# Estimates from a network trained on simulations (not calculations)

Calculations on Mn3Pd4Si [I4/mmm] with ML-r2SCAN yield a Fermi-level spin polarization magnitude of 0 %.
Calculations on tetragonal LaCr2Rh2C [I4/mmm] with ML-r2SCAN yield an elastic constant C33 of 232 GPa.
With ML-r2SCAN+rVV10, we obtain for triclinic C24H20P6O2 [P-1] a dE_g/dP of -99 meV/GPa.
With ML-r2SCAN, we obtain for tetragonal Sr5Sb2S2 [P-4m2] a net spin moment of 0.00 μB/atom.
Calculations on tetragonal AlBi2O4F [P4/mmm] with ML-r2SCAN yield a vibrational contribution to the free energy at 298 K of 24 meV/atom.
Calculations on tetragonal SrAg2InGe [I4mm] with ML-r2SCAN yield an ε_2^inter(1 eV) of 16.
Calculations on orthorhombic Pd5Te3 [Ama2] with ML-r2SCAN yield a ρ_0 × λ of 20 ×10⁻¹⁶ Ω m².
Calculations on a tetragonal Ca2ZnN2(001)/tetragonal SnO2(100) stack, fit 2 with ML-r2SCAN+rVV10 yield an interface dipole of -3.8 eV.
Calculations on the (010) facet of C54 RuAl2 with ML-r2SCAN yield a scalar surface stress ½ Tr f (positive if tensile) of 2.2 N/m.
With ML-r2SCAN, we obtain for rhombohedral RaZrO3 [R3m] a maximum longitudinal piezoelectric coefficient e_33* of 3.4 C m⁻².
With ML-r2SCAN+rVV10 with HSE06 band edges, we obtain for the cubic NbIr3(100)/tetragonal PbTiO3(100) interface (remark: this method failed a lab check) a p-type Schottky barrier of 2.4 eV.
With ML-r2SCAN, we obtain for rhombohedral SrNiIrSn [R3m] a reflectance at a wavelength of 650 nm of 53 %.